Predictions of a model fitted to DFT for materials that may not exist.

When orthorhombic Mn2CoRu (Imm2) is calculated with ML-r2SCAN, the minimum unscreened plasma frequency is 2.20 eV.

We ran ML-r2SCAN on monoclinic Tl3Mn2CrSe6 (C2/m) and found that its elastic stiffness C33 is 75 GPa.

We ran ML-r²SCAN with HSE06 band edges on zirconium substituting for hafnium (Zr_Hf) in trigonal Hf2N2S (P-3m1) (in the growth regime where the defect forms most readily) (remark: further charges may be stable) and found that its defect formation energy at the valence band maximum (q = 0) is 0.24 eV.

When triclinic Hf4Ni (P-1) is calculated with ML-r2SCAN, the volume-normalised absorption cross-section of a small spherical particle in water over 400–700 nm is 14.6 μm²/μm³.

When Fm-3m NaBr(110) on F-43m InP(110) is calculated with ML-r²SCAN+rVV10 with HSE06 band edges, the barrier height for electrons going from the substrate to the film is 1.54 eV.

When monoclinic Sr4Nd3Ta3I4O14 (P21/c) is calculated with ML-r2SCAN, the infrared intensity IIR of the strongest IR-active phonon is 3616 km/mol.

When monoclinic H13C15N3O3 (Pm) is calculated with ML-r²SCAN+rVV10, the κ_min is 0.99 W/(m·K).

We ran ML-r2SCAN on monoclinic Tl4CuPtO6 (C2) and found that its n-type DOS effective mass is 1.97 m_0.

We ran ML-r2SCAN on monoclinic lanthanum niobate (C2/c) (calculated at 300 K) and found that its lattice thermal conductivity κL for 100 nm grains is 2.34 W/(m·K).

When hexagonal Sc2Au3Si (P63/mmc) is calculated with ML-r2SCAN, the electrical resistivity times electron MFP is 20.6 ×10⁻¹⁶ Ω m².

We ran ML-r2SCAN on Li8IrRuO10 (I4) and found that its spacing between the uppermost valence band and the next one of like spin is 0.156 eV.

When tetragonal Hf2SnAs3 (P-4m2) is calculated with ML-r2SCAN, the interband ε2 at 5 eV is 13.5.

We ran ML-r²SCAN+rVV10 on hexagonal BaRuSb (P63/mmc) and found that its elastic stiffness C13 is 34 GPa.

When tetragonal YIrSi3 (I4mm) is calculated with ML-r2SCAN, the daylight transmission at 10 nm thickness is 19.2 %.

When La3Sr3IrPdCu (P-6) is calculated with ML-r2SCAN, the interband ε2 at 5 eV is 4.57.

When orthorhombic Sn2ClF3 (Cmcm) is calculated with ML-r²SCAN shifted to the HSE06 gap, the zero-frequency electronic refractive index is 1.96.

We ran ML-r2SCAN on orthorhombic BaRhZn4 (Pmma) and found that its mean ε2 over 800–2500 nm (interband only, no Drude term) is 39.3.

We ran ML-r²SCAN with spin–orbit coupling on leiteite (zinc metaarsenite) and found that its linear spin-splitting coefficient of the conduction band is 0.0000 eV Å.

When monoclinic Sr5Ti2CdPbO11 (C2/c) is calculated with ML-r2SCAN, the phonon contribution to the static permittivity is 23.8.

When hexagonal Fe3Ni7Ge7O15 (P-6m2) is calculated with ML-r2SCAN, the volume per atom is 11.5 A^3/atom.

When hexagonal RaAl2S4 (P63/mmc) is calculated with ML-r2SCAN, the r²SCAN energy gap without spin-orbit interaction is 3.48 eV.

When rhombohedral Li2Ba(SiO3)2 (R-3m) is calculated with ML-r²SCAN shifted to the HSE06 gap, the Δn(589 nm) is 0.0167.

We ran ML-r²SCAN+rVV10 on monoclinic ScBeSe (Cm) and found that its reflectance (λ = 550 nm) is 34.7 %.

We ran ML-r²SCAN+rVV10 on tetragonal Rb3Ca2GeCl9 (P-4m2) and found that its me* in the ab plane is 0.97 m_0.